Formula, Symmetry, Method, Remark, Maximum zone-center phonon frequency (no LO-TO splitting) [cm^-1]
NbCoSrO₅, C2/c, ML-r2SCAN+U, without LO-TO splitting, 858